Cr2Mn3Ga [P-3m1] by ML-r²SCAN => plasma energy ħω_p 3.69 eV
Sr5Pt6Ga6 [Im-3m] by ML-r²SCAN => plasma energy ħω_p 3.07 eV
Sr3La3Ti2Bi5Ir5 [R3] by ML-r²SCAN+rVV10 => plasma energy ħω_p 1.73 eV
V6Cu3Si5As7 [C2/m] by ML-r²SCAN => plasma energy ħω_p 1.81 eV
La4CuSi3 [Pmm2] by ML-r²SCAN => plasma energy ħω_p 2.11 eV
Sc6Rh5Cu [Immm] by ML-r²SCAN => plasma energy ħω_p 4.22 eV
Zr3B2N4 [Immm] by ML-r²SCAN => Drude plasma frequency calculated with r2SCAN 4.19 eV
TaV4Mn [C2/m] by ML-r²SCAN => plasma energy ħω_p 4.25 eV
Zn7Cr4Co4Si [Pmmm] by ML-r²SCAN => plasma energy ħω_p 2.50 eV
ScSi2Ga2 [P4/mbm] by ML-r²SCAN => plasma energy ħω_p 4.99 eV
LaIr [Cmcm] by ML-r²SCAN => plasma energy ħω_p 2.16 eV
CaTiAgPt3 [I222] by ML-r²SCAN => plasma energy ħω_p 3.48 eV